All values below are estimates from a machine-learned model of what the named method would give, not calculations or measurements. Some random noise has been added.

The binding energy (neutral pair relative to its separate neutral parts, positive if bound) for a complex of the Al interstitial and Co occupying one Cd site at nearest-neighbour separation in CdTe (F-43m), according to estimated HSE06, is 1.5 eV.
Modelling Ti on a host lattice site with Ga occupying one Ge site as its nearest neighbour in germanium with estimated HSE06, one finds that the pair binding energy (neutral charge states, negative if unbound) is -0.21 eV.
The entry for the Rh(001)/orthorhombic perovskite-type LaScO3(100) interface with 14.2 O atoms per square nanometre (remark: this method failed a lab check: a work of adhesion's change between two substrates) records the estimated r2SCAN+rVV10 film-substrate work of separation (including relaxation, with the impurity remaining on the surface where it is more stable) as 1.4 J/m2.
The estimated r2SCAN number for the segregation energy (minimum dopant energy over interface sites minus its energy within the semiconductor) of Sb on a host lattice site placed at the amorphous Y0.6B0.4O1.5-on-Si(001) interface (remark: an idealized interface; a learned potential made the glass) is -0.12 eV.
We report the estimated r2SCAN+rVV10 work of adhesion (energy per area to part the interface into relaxed surfaces, leaving the impurity where the energy is lower) for orthorhombic perovskite-type LaScO3(100) covered first with F at an areal density of 8.7 nm^-2 and then with AgMg(110) (remark: this method failed a lab check: a work of adhesion's change between two substrates) as 1.21 J/m2.
Next is Ba occupying one Si site with the Au_Si substitutional defect as its nearest neighbour in silicon, where estimated HSE06 puts the defect-pair binding energy (all species neutral, positive for attraction) at 1.4 eV.
When the Sn(100)/TaN(10-11) (ε-TaN structure) interface with 6.3e14 atoms/cm² of H (remark: this method has passed no lab check, and failed one on pairs that react) is treated with estimated r2SCAN+rVV10, the work of separation after relaxation is 1.4 J/m².
With estimated HSE06, the defect-defect binding energy for the nearest-neighbour configuration of a single Cr interstitial and an interstitial Na atom in Ge (Fd-3m) (remark: all defects neutral) is about 0.91 eV.
For substitutional In at the Si(110) face beneath a layer of Cu (remark: an idealized interface), the interfacial segregation energy (energy at the preferred interface site, taking the semiconductor interior as zero) expected from estimated r2SCAN is -1.2 eV.
What does estimated r2SCAN give for the relaxed separation work of the NiAl(110)-on-B-ended aluminium diboride-type ZrB2(0001) interface carrying 0.44 ML of Al (remark: not checked against measurements)? 2.11 J/m².
Q: What is the estimated r2SCAN segregation energy (minimum dopant energy over interface sites minus its energy within the semiconductor) for the Sn_Si substitutional defect at the interface that SiGe(001) forms with Sc3Si5 (AlB2 type with ordered vacancies) (remark: an idealized interface)? A: 0.10 eV.
Turning to the Ta5B6/Si(110) interface with a single O interstitial (remark: an idealized interface), the estimated r2SCAN solute segregation energy (energy with the dopant at its preferred interface site less that with it in the semiconductor) amounts to -0.12 eV.
The estimated HSE06 data give the binding energy (cost of moving the two defects far apart, all species neutral) for the first-neighbour pair formed by the Ti_Ga substitutional defect and a single Sb vacancy in GaSb as 1.50 eV.
Here the neutral binding energy (referenced to the two isolated neutral defects, positive if pairing is favoured) for the B_W substitutional defect and Ta at an interstitial site side by side in bulk 2H-WS2 is given by estimated HSE06 as 4.5 eV.
Next is the interface between Ni(001) and zinc blende-type SiC(110) containing B at 13.1 atoms per nm² (remark: this method failed its lab check), where estimated r2SCAN+rVV10 puts the work of separation at about 3.2 J/m2.
Based on estimated HSE06, the trap binding energy (last interstitial only, all species neutral, positive if trapped) for one Ti atom in an interstitial position added to the Te2V cluster in germanium is estimated at 1.82 eV.
[estimated HSE06] The defect binding energy (pair and separate parts all uncharged, positive means bound) for Cd at a site normally held by C in the first coordination shell of an interstitial Zn atom in C is 4.61 eV.
Estimated r2SCAN predicts the separation energy per unit area (after relaxation, impurity kept on the side that minimizes the energy) for a film of Ni(001) on TiO2-ended cubic perovskite-type BaTiO3(001) with an amount of C equivalent to 0.69 ML at the interface (remark: not checked against measurements) to be 0.8 J/m2.
